Machine-learning estimates, not calculations

ML-r2SCAN+rVV10 gives a tetragonal ThOS(001)/rhombohedral RbLuS2(0001) junction a work of separation of 0.28 J/m².
ML-r2SCAN+rVV10 predicts that a tetragonal TiSb2(112)/palmierite-type Ba3P2O8(0001) junction (remark: this method failed a lab check: work of separation) has a work of separation of 0.7 J/m².